Machine-learning estimates, not calculations

HfO2 [Pca21], W_Hf substitutional defect directly beside Be substituting for Hf
functional: ML-predicted HSE06
complex binding energy, Be_Hf(-2) + W_Hf(0) → Be_Hf–W_Hf(-2): 0.19 eV

4H-SiC [P63mc], N at a site normally held by Si in the first coordination shell of S substituting for C
functional: ML-estimated HSE06
binding energy with the Fermi level at mid-gap: 1.68 eV

rock-salt MgO, complex of cadmium replacing a magnesium atom and lithium in place of one magnesium atom
functional: ML-predicted HSE06
binding energy (positive if they attract) (Cd_Mg(0) + Li_Mg(-1) → Cd_Mg–Li_Mg(-1)): 0.07 eV

Cd1 Te1, complex of Cl substituting for Te and an interstitial vanadium atom
functional: ML-predicted hybrid DFT (HSE06)
binding energy (positive if they attract) (Cl_Te(+1) + vanadium_i(0) → Cl_Te–vanadium_i(+1)): 0.39 eV

zinc-blende GaAs [F-43m], substitutional As on the Ga site next to a single Ti atom replacing Ga
functional: ML-predicted HSE06
pair binding energy for a Fermi level at the valence band's top: -0.54 eV

silicon, Ag_Si substitutional defect paired with C occupying one Si site at nearest-neighbour distance
functional: ML-HSE06
binding energy (positive if they attract) (Ag_Si(-1) + C_Si(0) → Ag_Si–C_Si(-1)): 0.91 eV

ZrSiO4 [I41/amd], Be substituting for Zr with one H atom in an interstitial position as its nearest neighbour
functional: ML-estimated HSE06
binding energy (positive if they attract) (between neutral defects): 6.16 eV

rhombohedral LaAlO3, Cd on the Al sublattice adjacent to one Mg atom in place of a host La atom
functional: ML-HSE06
binding energy for E_F pinned at mid-gap: 0.14 eV

β-Ga2O3 [C2/m], Ti on Ga's site next to interstitial Cr
functional: ML-predicted HSE06
binding energy evaluated at mid-gap: -0.75 eV

B4 ZnO, Cl at an interstitial site and the Li_i defect side by side
functional: ML-HSE06
binding energy for Cl_i(+1) + Li_i(+1) → Cl_i–Li_i(+2): -0.23 eV

monoclinic ZrO2 [P21/c], substitutional S on the O sublattice next to a W_Zr substitution
functional: estimated HSE06
binding energy (positive if they attract) (Fermi level at mid-gap): 0.42 eV

hexagonal La2O3 [P-3m1], B on La's site next to interstitial H
functional: ML-HSE06
energy released by the reaction B_La(+2) + H_i(+1) → B_La–H_i(+3): 0.67 eV

rutile GeO2, Si substituting for Ge beside a Cd_Ge substitution
functional: ML-predicted HSE06
complex binding energy for total charge -1: 0.3 eV

HfZrO4 [Pc], complex of arsenic replacing an oxygen atom and calcium replacing a hafnium atom, an ordered alloy
functional: ML-estimated HSE06
complex binding energy, As_O(+1) + Ca_Hf(-2) → As_O–Ca_Hf(-1): 0.74 eV

rutile SnO2 [P42/mnm, tetragonal], Sc-for-Sn substitution paired with a vanadium interstitial
functional: ML-estimated HSE06 hybrid DFT
binding energy (positive if they attract) (Sc_Sn(-1) + vanadium_i(+2) → Sc_Sn–vanadium_i(+1)): 1.45 eV

bixbyite In2O3, Cl on O's site next to Mo on In's site
functional: ML-predicted HSE06
binding energy with the Fermi level at the host's own trapped hole's level: -1.34 eV

hexagonal BN, Mn on B's site next to Ti on B's site
functional: ML-HSE06
binding energy with the Fermi level at the conduction band's bottom: 0.28 eV

α-Al2O3 [R-3c], 1NN complex of a single Cl atom replacing O with substitutional Fe on the Al site
functional: ML-HSE06
binding energy in the neutral charge state: 4.89 eV

diamond, Sn replacing a C atom next to an O_i interstitial
functional: ML-HSE06
energy lowering upon pairing, Sn_C(0) + O_i(0) + h⁺ → Sn_C–O_i(+1): 1.04 eV

wurtzite GaN [P63mc], K occupying one Ga site in the first coordination shell of an extra Ni atom between lattice sites
functional: ML-estimated HSE06
complex binding energy for total charge -1: 1.63 eV

wurtzite AlN [P63mc], Cl_i-Mn_i complex
functional: ML-predicted HSE06
charge-neutral pair binding energy: 1.34 eV

anatase TiO2, complex of the C interstitial and Y substituting for Ti at nearest-neighbour separation
functional: ML-HSE06
binding energy evaluated at the conduction band's bottom: 0.22 eV

germanium, complex of a B atom occupying a Ge site and a Sb atom occupying a Ge site
functional: ML-predicted HSE06
energy lowering upon pairing, B_Ge(-1) + Sb_Ge(+1) → B_Ge–Sb_Ge(0): 0.34 eV

cuprite Cu2O, Ga on the Cu sublattice and one Al atom in place of a host Cu atom on neighbouring sites
functional: ML-estimated HSE06
energy released by the reaction Al_Cu(0) + Ga_Cu(0) → Al_Cu–Ga_Cu(0): 0.06 eV

2H-WS2 [P63/mmc], single Ba atom replacing W adjacent to a vacant S site
functional: ML-estimated HSE06
stabilization energy of the pair in Ba_W(-2) + v_S(0) → Ba_W–v_S(-2): 0.93 eV

sphalerite ZnSe, Sr_Zn-O_i pair
functional: estimated HSE06
binding energy (positive if they attract) (Fermi level at mid-gap): 0.3 eV

zinc-blende SiGe, N_Si-C_i complex, an ordered alloy
functional: surrogate HSE06
binding energy (positive if they attract) (N_Si(0) + C_i(0) → N_Si–C_i(0)): 2.08 eV

zinc-blende ZnS [F-43m], C on the S sublattice paired with substitutional Y on the Zn site at nearest-neighbour distance
functional: estimated HSE06
binding energy (attraction positive) for C_S(-1) + Y_Zn(+1) → C_S–Y_Zn(0): 1.06 eV

fluorite CaF2, one Mn atom in an interstitial position and In substituting for Ca side by side
functional: ML-predicted HSE06
E_B (neutral): 1.05 eV

tetragonal SrTiO3, Si on Ti's site next to interstitial H
functional: estimated HSE06
energy lowering upon pairing, Si_Ti(0) + H_i(+1) → Si_Ti–H_i(+1): 0.08 eV

α-quartz SiO2, nearest-neighbor pair of a Li atom at an interstitial site and C at an O site
functional: surrogate HSE06
association energy for C_O(+2) + Li_i(+1) → C_O–Li_i(+3): -1.64 eV

bixbyite Y2O3, Be on Y's site next to interstitial H
functional: ML-estimated HSE06
pair binding energy at total charge -2: 0 eV